Surrogate-model predictions

Q: What does ML-HSE06 give for the first-neighbour pair formed by P on the Hf sublattice and one Na atom in place of a host Zr atom in HfZrO4 [Pc] (an ordered alloy)?
A: The reaction energy gain for Na_Zr(-3) + P_Hf(-3) → Na_Zr–P_Hf(-6) is -0.73 eV.

Task: estimate the estimated HSE06 result for a nearest-neighbor pair of a N atom at an interstitial site and a N interstitial in monoclinic HfO2 [P21/c] (remark: shallow levels aren't counted).
Answer: transition level above valence band (+4/+2) 1.18 eV

Q: What does estimated HSE06 give for a nearest-neighbor pair of a F atom at an interstitial site and a missing Ga atom in ZB GaAs (remark: shallow levels aren't counted)?
A: The thermodynamic -2/-3 level above the valence band is 1.17 eV.

Task: estimate the surrogate HSE06 result for the Al_Si-O_Si complex in 3C-SiC [F-43m] (remark: shallow levels aren't counted).
Answer: +1/0 level, VBM-referenced 1.21 eV

Q: What does estimated HSE06 give for a nearest-neighbor pair of a Zr_Zn substitution and a C_Zn substitution in zinc-blende ZnS [F-43m] (remark: shallow levels aren't counted)?
A: The transition level above valence band (+4/+2) is 0.7 eV.

Q: What does ML-estimated HSE06 give for one Fe atom in place of a host Si atom and a single Sr atom replacing Si side by side in alpha-quartz SiO2 [P3221] (remark: shallow levels aren't counted)?
A: The location of ε(+1/0) above the valence band edge is 1.15 eV.

Task: estimate the ML-estimated HSE06 result for Ga substituting for Si next to a Sc atom occupying a Si site in zinc-blende SiGe (an ordered alloy).
Answer: charge-conserving binding energy for Ga_Si(-1) + Sc_Si(-1) → Ga_Si–Sc_Si(-2) -0.31 eV

Task: estimate the ML-estimated HSE06 result for diffusing Cl interstitials carrying total charge -1 in Si [Fd-3m] (diamond-cubic).
Answer: long-range migration barrier 1.29 eV

Task: estimate the ML-HSE06 result for the H_i-Mn_i pair in germanium (remark: shallow levels aren't counted).
Answer: energy of the +1/0 transition below the conduction band bottom 0.47 eV

Task: estimate the surrogate HSE06 result for a Se_O substitution paired with an Y_Be substitution in wurtzite BeO (remark: shallow levels aren't counted).
Answer: transition level below conduction band (-1/-2) 0.32 eV

Q: What does ML-predicted HSE06 give for an empty O lattice site directly beside one F atom in an interstitial position in monoclinic ZrO2 (remark: shallow levels aren't counted)?
A: The ε(+2/+1) above the valence band maximum is 0.55 eV.

Q: What does ML-predicted HSE06 give for the F_i defect with B on the C sublattice as its nearest neighbour in cubic diamond (C)?
A: The binding energy of the -1 complex is 0.28 eV.

Task: estimate the surrogate HSE06 result for a complex of a single Hf atom replacing Si and Sr occupying one Si site at nearest-neighbour separation in zircon, ZrSiO4 (remark: shallow levels aren't counted).
Answer: energy of the -1/-2 transition above the valence band top 2.27 eV

Task: estimate the ML-estimated HSE06 result for a Re_Al substitution next to an extra, interstitial carbon atom in w-AlN.
Answer: binding energy for E_F pinned at mid-gap 1.95 eV

Q: What does ML-predicted HSE06 give for the S_O-H_i complex in c-In2O3?
A: The binding energy of the complex formed via S_O(+2) + H_i(+1) → S_O–H_i(+3) is -0.45 eV.

Task: estimate the ML-HSE06 result for Zr occupying one Hf site as a nearest neighbour of substitutional La on the Hf site in hafnon (HfSiO4).
Answer: energy gain upon La_Hf(+1) + Zr_Hf(0) → La_Hf–Zr_Hf(+1) -0.03 eV